{"formula": "amorphous gallium-selenium-sulfur (19 at.% Ga, 70 at.% Se and 11 at.% S)", "xc": "ML-r2SCAN+D3", "remark": "a learned potential made the glass", "formation energy [eV/atom]": -0.21}
{"formula": "amorphous Si61Al16Ta12Sc11 oxynitride with 6% N", "xc": "ML-r2SCAN meta-GGA", "remark": "a learned potential made the glass", "formation energy [eV/atom]": -2.88}
{"formula": "amorphous Si26.9Y8.2La3.9O39N22", "xc": "ML-r2SCAN meta-GGA", "remark": "a learned potential made the glass", "formation energy [eV/atom]": -2.46}
{"formula": "amorphous gallium-arsenic-tellurium-selenium (12 at.% Ga, 18 at.% As, 53 at.% Te and 17 at.% Se)", "xc": "ML-r2SCAN+D3", "remark": "a learned potential made the glass", "formation energy [eV/atom]": -0.06}
{"formula": "amorphous silicon-selenium (28 at.% Si and 72 at.% Se)", "xc": "ML-r2SCAN+D3", "remark": "a learned potential made the glass", "formation energy [eV/atom]": -0.33}
{"formula": "amorphous antimony-tellurium-selenium (17 at.% Sb, 66 at.% Te and 17 at.% Se)", "xc": "ML-r2SCAN+D3", "remark": "a learned potential made the glass", "formation energy [eV/atom]": 0.03}
{"formula": "amorphous silicon-tellurium-selenium-sulfur (18 at.% Si, 36 at.% Te, 22 at.% Se and 24 at.% S)", "xc": "ML-r2SCAN+D3", "remark": "a learned potential made the glass", "formation energy [eV/atom]": -0.24}
{"formula": "amorphous Ge16Bi15S69", "xc": "ML-r2SCAN+D3", "remark": "a learned potential made the glass", "formation energy [eV/atom]": -0.23}
{"formula": "amorphous Si45Fe33Mg22 oxide", "xc": "ML-r2SCAN meta-GGA", "remark": "a learned potential made the glass", "formation energy [eV/atom]": -2.73}
{"formula": "amorphous Ge21Te79", "xc": "ML-r2SCAN+D3", "remark": "a learned potential made the glass", "formation energy [eV/atom]": 0.08}
{"formula": "amorphous arsenic-tellurium-selenium (16 at.% As, 56 at.% Te and 28 at.% Se)", "xc": "ML-r2SCAN+D3", "remark": "a learned potential made the glass", "formation energy [eV/atom]": 0.08}
{"formula": "amorphous Ge23.3Y8.7Ti2.8O65.2", "xc": "ML-r2SCAN meta-GGA", "remark": "a learned potential made the glass", "formation energy [eV/atom]": -2.56}
{"formula": "amorphous La/Ta-doped SiO2 (10 cation % La and 9 cation % Ta)", "xc": "ML-r2SCAN meta-GGA", "remark": "a learned potential made the glass", "formation energy [eV/atom]": -2.99}
{"formula": "amorphous Al20.5Si14.9Sc2.8Ti2O41.9N17.9", "xc": "ML-r2SCAN meta-GGA", "remark": "a learned potential made the glass", "formation energy [eV/atom]": -2.47}
{"formula": "amorphous As90Al10 oxynitride with 5% N", "xc": "ML-r2SCAN meta-GGA", "remark": "a learned potential made the glass", "formation energy [eV/atom]": -1.87}
{"formula": "amorphous Si23.6Y11.6O64.7", "xc": "ML-r2SCAN meta-GGA", "remark": "a learned potential made the glass", "formation energy [eV/atom]": -3.20}
{"formula": "amorphous Ge69Ga5S26", "xc": "ML-r2SCAN+D3", "remark": "a learned potential made the glass", "formation energy [eV/atom]": -0.12}
{"formula": "amorphous Al19.6Si16.1Ti2.7O50.5N11.1", "xc": "ML-r2SCAN meta-GGA", "remark": "a learned potential made the glass", "formation energy [eV/atom]": -2.65}
{"formula": "amorphous (Al0.52La0.32Y0.16)2O3", "xc": "ML-r2SCAN meta-GGA", "remark": "a learned potential made the glass", "formation energy [eV/atom]": -3.41}
{"formula": "amorphous Al44O35.8N20.1", "xc": "ML-r2SCAN meta-GGA", "remark": "a learned potential made the glass", "formation energy [eV/atom]": -2.35}
{"formula": "amorphous Ta40Si37La23 oxide", "xc": "ML-r2SCAN meta-GGA", "remark": "a learned potential made the glass", "formation energy [eV/atom]": -3.14}
{"formula": "amorphous gallium-germanium-tellurium-selenium (11 at.% Ga, 15 at.% Ge, 25 at.% Te and 49 at.% Se)", "xc": "ML-r2SCAN+D3", "remark": "a learned potential made the glass", "formation energy [eV/atom]": -0.18}
{"formula": "amorphous gallium-germanium-tellurium-sulfur (10 at.% Ga, 6 at.% Ge, 64 at.% Te and 20 at.% S)", "xc": "ML-r2SCAN+D3", "remark": "a learned potential made the glass", "formation energy [eV/atom]": -0.10}
{"formula": "amorphous Mg27.6Sr12.6Si6.5O53.3", "xc": "ML-r2SCAN meta-GGA", "remark": "a learned potential made the glass", "formation energy [eV/atom]": -2.93}
{"formula": "amorphous Al14.8Ta13.1Si5.7O66.4", "xc": "ML-r2SCAN meta-GGA", "remark": "a learned potential made the glass", "formation energy [eV/atom]": -3.00}
{"formula": "amorphous Sb82Sr18 oxide", "xc": "ML-r2SCAN meta-GGA", "remark": "a learned potential made the glass", "formation energy [eV/atom]": -2.02}
{"formula": "amorphous arsenic-selenium (45 at.% As and 55 at.% Se)", "xc": "ML-r2SCAN+D3", "remark": "a learned potential made the glass", "formation energy [eV/atom]": -0.01}
{"formula": "amorphous Al25.7Sc5.9Si5.1Sr2.8O60.5", "xc": "ML-r2SCAN meta-GGA", "remark": "a learned potential made the glass", "formation energy [eV/atom]": -3.21}
{"formula": "amorphous Sc18.9Si11.9La3.3Ti3O63", "xc": "ML-r2SCAN meta-GGA", "remark": "a learned potential made the glass", "formation energy [eV/atom]": -3.38}
{"formula": "amorphous Ta62Sc30Si8 oxide", "xc": "ML-r2SCAN meta-GGA", "remark": "a learned potential made the glass", "formation energy [eV/atom]": -3.08}
{"formula": "amorphous Sb79Ti17Y4 oxide", "xc": "ML-r2SCAN meta-GGA", "remark": "a learned potential made the glass", "formation energy [eV/atom]": -1.99}
{"formula": "amorphous Si24.3Al7.5Y6.3Ti1.2O38.9N21.9", "xc": "ML-r2SCAN meta-GGA", "remark": "a learned potential made the glass", "formation energy [eV/atom]": -2.38}